Rough figures, taken from calculations and perturbed at random.

Note that the approximate DFT-HSE06 top of the highest hop in which the guest moves for C migration by the vacancy mechanism in Ga2O3 (C2/m, β-phase, on O's site, paired with a vacancy of O, charge 0) is 2.3 eV.
In the case of O migration by the vacancy mechanism in SiC (P63mc, 4H, on C's site, paired with a vacancy of C, charge 0), the top of the highest hop in which the guest moves from approximate DFT-HSE06 is 2.66 eV.
The value we adopt for the approximate DFT-r2SCAN top of the highest hop in which the guest moves of diffusion of Hf-site W via Hf vacancies in Hf1 O2 (P21/c, monoclinic, charge state -2) (remark: The r2SCAN search in the smaller supercell gave a path whose top lies 0.2 eV above this path's highest saddle in that same cell) is 3.14 eV.
In approximate DFT-r2SCAN, the top of the highest hop in which the guest moves associated with Se migration by the vacancy mechanism in GaAs (F-43m, zinc-blende, on As's site, paired with a vacancy of As, charge -2) is about 2.50 eV.
For diffusion of Au-site Ni via Au vacancies in Au (remark: 2 of the search's elastic bands or relaxations gave no result, which could hide a lower path), approximate DFT-r2SCAN gives the top of the highest hop in which the guest moves as 1.58 eV.
Approximate DFT-HSE06 predicts the top of the highest hop in which the guest moves for diffusion of O-site F via O vacancies in Al1 La1 O3 (R-3c, rhombohedral, charge state +1) (remark: At the highest saddle the closed shell isn't the lowest electronic state) to be about 2.9 eV.
With exchange and correlation described by approximate DFT-r2SCAN, the top of the highest hop in which the guest moves for diffusion of La-site Zn via La vacancies in La2 O3 (P-3m1, hexagonal, charge state -4) (remark: The guest and the vacancy have formal charges of one sign, so they may repel, and be kept together only by the definition) is about 1.1 eV.
Approximate DFT-HSE06 puts the top of the highest hop in which the guest moves for diffusion of O-site F via O vacancies in Be1 O1 (P63mc, wurtzite, charge state +1) (remark: At the highest saddle the closed shell isn't the lowest electronic state) at 4.64 eV.
The approximate DFT-r2SCAN prediction for the top of the highest hop in which the guest moves of diffusion of Nb-site Mo via Nb vacancies in Nb is 0.93 eV.
If approximate DFT-r2SCAN is used for diffusion of Rh-site Pd via Rh vacancies in Rh, the resulting top of the highest hop in which the guest moves is 1.41 eV.
The approximate DFT-r2SCAN prediction for the top of the highest hop in which the guest moves of diffusion of Ta-site Nb via Ta vacancies in Ta (Im-3m, bcc) is 0.07 eV.
Applied to S migration by the vacancy mechanism in SiC (P63mc, 4H, on Si's site, paired with a vacancy of Si, charge -2), approximate DFT-HSE06 gives the top of the highest hop in which the guest moves as 4.26 eV.
The approximate DFT-r2SCAN data give the top of the highest hop in which the guest moves for Al migration by the vacancy mechanism in SiC (F-43m, 3C, on Si's site, paired with a vacancy of Si, charge -2, unpaired electrons: 3) (remark: The lowest form has the vacancy as far from the guest as the definition allows, so they may repel, and be kept together only by the definition; If the spin changes on the way, to 1 unpaired electrons, the barrier in r2SCAN could be as low as 3.68 eV; If the spin changes on the way, to 1 unpaired electrons, the barrier in HSE06 could be as low as 3.61 eV) as 2.72 eV.
The top of the highest hop in which the guest moves obtained with approximate DFT-r2SCAN for diffusion of Ga-site Si via Ga vacancies in Ga1 N1 (charge state -2) is 3.16 eV.
